Calculated results with some random noise added

monoclinic HfO2, W in place of one Hf atom beside S in place of one O atom
functional: approximate HSE06
remark: a level of S_O–W_Hf may be missing
energy of the +4/+2 transition above the valence band top: 1.75 eV